ML-r²SCAN with HSE06's shift predicts that non-crystalline 54.8Al2O3·38.7SiO2·6.5Sc2O3 (remark: a learned potential made the glass; this method failed a lab check) has a predicted Tauc gap of 6.12 eV. ML-r²SCAN with HSE06's shift predicts that non-crystalline 43.1HfO2·19.8Ga2O3·37.1SnO2 (remark: a learned potential made the glass; this method failed a lab check) has a predicted Tauc gap of 3.67 eV. ML-r²SCAN with HSE06's shift gives non-crystalline 61.6Al2O3·17Ga2O3·21.4GeO2 (remark: a learned potential made the glass; this method failed a lab check) a predicted Tauc gap of 4.54 eV. ML-r²SCAN with HSE06's shift gives non-crystalline 41.8Al2O3·38.3ZrO2·19.9HfO2 (remark: a learned potential made the glass; this method failed a lab check) a predicted Tauc gap of 5.50 eV. ML-r²SCAN with HSE06's shift gives non-crystalline 84.3MgO·14.2SrO·1.5Al2O3 (remark: a learned potential made the glass; this method failed a lab check) a predicted Tauc gap of 4.22 eV. ML-r²SCAN with HSE06's shift gives non-crystalline 83.1ZrO2·4.9Al2O3·4.4Na2O·7.7TiO2 (remark: a learned potential made the glass; this method failed a lab check) a predicted Tauc gap of 4.69 eV. ML-r²SCAN with HSE06's shift gives non-crystalline Sb29Se56S15 (remark: a learned potential made the glass; this method failed a lab check) a predicted Tauc gap of 1.26 eV. ML-r²SCAN with HSE06's shift predicts that amorphous Sb72Mg28 oxide (remark: a learned potential made the glass; this method failed a lab check) has a predicted Tauc gap of 3.02 eV. ML-r²SCAN with HSE06's shift predicts that a-Ga31Ba31Ge5Si33 (remark: a learned potential made the glass; this method failed a lab check) has a predicted Tauc gap of 1.63 eV. ML-r²SCAN with HSE06's shift predicts that non-crystalline Ge22Te20Se58 (remark: a learned potential made the glass; this method failed a lab check) has a predicted Tauc gap of 1.30 eV. ML-r²SCAN with HSE06's shift gives amorphous Ge50As27Te23 (remark: a learned potential made the glass; this method failed a lab check) a predicted Tauc gap of 0.36 eV. ML-r²SCAN with HSE06's shift predicts that non-crystalline 89.5PbO·10.5Al2O3 (remark: a learned potential made the glass; this method failed a lab check) has a predicted Tauc gap of 2.78 eV. ML-r²SCAN with HSE06's shift predicts that amorphous As21Ca16Sn49Te14 (remark: a learned potential made the glass; this method failed a lab check) has a predicted Tauc gap of 0.59 eV. ML-r²SCAN with HSE06's shift predicts that non-crystalline Al0.64Si0.21Ta0.15O0.702N0.702 (remark: a learned potential made the glass; this method failed a lab check) has a predicted Tauc gap of 3.94 eV. ML-r²SCAN with HSE06's shift gives non-crystalline 39.1La2O3·43.8MgO·17.2Na2O (remark: a learned potential made the glass; this method failed a lab check) a predicted Tauc gap of 4.67 eV. ML-r²SCAN with HSE06's shift gives non-crystalline 74.2HfO2·25.8Y2O3 (remark: a learned potential made the glass; this method failed a lab check) a predicted Tauc gap of 5.49 eV. ML-r²SCAN with HSE06's shift gives amorphous Ti78Ta15Sc7 oxynitride with 40% N (remark: a learned potential made the glass; this method failed a lab check) a predicted Tauc gap of 3.07 eV. ML-r²SCAN with HSE06's shift predicts that non-crystalline Hf0.66Al0.15Zr0.12Si0.07O0.789N0.758 (remark: a learned potential made the glass; this method failed a lab check) has a predicted Tauc gap of 3.37 eV. ML-r²SCAN with HSE06's shift gives non-crystalline Nb52Si9Se39 (remark: a learned potential made the glass; this method failed a lab check) a predicted Tauc gap of 2.37 eV. ML-r²SCAN with HSE06's shift predicts that amorphous La56Ta25Ti19 oxide (remark: a learned potential made the glass; this method failed a lab check) has a predicted Tauc gap of 4.75 eV. ML-r²SCAN with HSE06's shift predicts that non-crystalline Ge0.58Si0.42O1.217N0.522 (remark: a learned potential made the glass; this method failed a lab check) has a predicted Tauc gap of 4.09 eV. ML-r²SCAN with HSE06's shift predicts that non-crystalline Y0.86Ca0.14O0.745N0.457 (remark: a learned potential made the glass; this method failed a lab check) has a predicted Tauc gap of 2.99 eV. ML-r²SCAN with HSE06's shift gives non-crystalline 88TiO2·12TeO2 (remark: a learned potential made the glass; this method failed a lab check) a predicted Tauc gap of 3.80 eV. ML-r²SCAN with HSE06's shift gives non-crystalline 77.3SrO·13.5Lu2O3·9.2La2O3 (remark: a learned potential made the glass; this method failed a lab check) a predicted Tauc gap of 4.15 eV.